Estimates from a network trained on simulations for real and hypothetical materials (not simulated directly):

Q: What does ML-r²SCAN give for CaAu10In (space group Pmmm)?
A: The density ρ is 14.5 g/cc.